ML-estimated highest phonon frequency [C6 Cs2 N6 Na1 Sr1] = 2000 cm⁻¹